Values estimated by a neural network for real and hypothetical materials (not simulated directly)

- Pr₀.₈Nd₀.₂O₁.₅ gate dielectric on 4H-SiC: ML-r2SCAN with hybrid band edges (remark: a learned potential made the glass; this method failed a lab check; 4f levels left out) electron barrier -0.24 eV
- In0.5Ga0.5P/Si on Si0.75Ge0.25(001): ML-HSE06 with spin–orbit coupling (remark: this method failed a lab check) hole barrier from the first layer into the second 0.00 eV
- rhombohedral MgTi₂ZnB₄O₁₂ [R3̄, #148]: ML-r²SCAN hole mass 2.71 m_e
- Zr2O [P-31m], (10-12) surface: ML-r²SCAN work function 3.34 eV
- YB₆(110) [Pm3̄m] on a CaO(100) [Fm3̄m] substrate: ML-r2SCAN+rVV10 with HSE06 band edges (remark: this method failed a lab check) electron barrier 1.42 eV
- FeGe [P6/mmm], (0001) surface: ML-r²SCAN adsorption energy of OOH by r2SCAN 3.19 eV
- Sr₂TiO₄(001) [I4/mmm] with a LiF(100) [Fm3̄m] overlayer: ML-r2SCAN+rVV10 (remark: this method failed a lab check) work of separation 0.66 J/m²
- Nb₃Lu/Al₂O₃: ML-r²SCAN (remark: a learned potential made the glass) unrelaxed work of separation 3.37 J/m²
- Ba2CuPaO6 [Fm-3m]: ML-r2SCAN+D4 estimated band gap 1.23 eV
- amorphous As–Sb–Se (20 at.% As, 37 at.% Sb and 43 at.% Se): ML-r2SCAN+rVV10 (remark: a learned potential made the glass) Young's modulus 21.4 GPa
- NiRh3 [P4/mmm], (100) surface: ML-r²SCAN work function 4.63 eV
- monoclinic TiNb₂C₂ [C2/c, #15]: ML-r2SCAN, quasi-harmonic to first order mean linear thermal expansion at 300 K by r2SCAN 4.7 10⁻⁶/K
- triclinic K₁₀Rb₅Al₃Fe₂O₁₅ [P1̄, #2]: ML-r²SCAN mean electron mass 0.54 m_e
- ZnSb(010) [Pbca] with an YOF(0001) [R3̄m] overlayer: ML-r2SCAN+rVV10 (remark: this method failed a lab check) work of separation 0.25 J/m²
- orthorhombic VSn₃HPbO₁₀ [Pmc2₁, #26]: ML-DD-RSH-CAM with spin-orbit coupling estimated band gap 3.82 eV
- SrCaYAgHg2O6 [P21/m]: ML-r2SCAN+rVV10 hole mass 1.95 m_e